Values estimated by a neural network (not first-principles results):

Formula & Space group & Functional & ΔH_f [eV atom⁻¹] \\
\hline
Mo3Ga2N2 & Pm & ML-DFT (r2SCAN) & -0.33 \\
BaMnSnGe2 & I4mm & ML-DFT (r2SCAN) & -0.38 \\
Ta2Nb3W3 & Immm & ML-DFT (r2SCAN) & -0.04 \\
C20H24N2O6 & P2/m & ML-r2SCAN+rVV10 & -0.28 \\
Ba3YNi3Pt & Pm-3m & ML-DFT (r2SCAN) & -0.18 \\
Ni3NbO6 & C2 & ML-r2SCAN+U & -1.69 \\
La2NBr2 & P-3m1 & ML-r2SCAN+rVV10 & -2.03 \\
Si4CN4 & Pna2_1 & ML-DFT (r2SCAN) & -1.03 \\
SrBa2Te3 & P-3m1 & ML-DFT (r2SCAN) & -2.09 \\
BaYO(BO3) & Pmma & ML-DFT (r2SCAN) & -3.29 \\
Sr9Y2MgFeSn12 & P3m1 & ML-r2SCAN+rVV10 & -0.65 \\
Ti2TaRe & Fm-3m & ML-DFT (r2SCAN) & -0.15 \\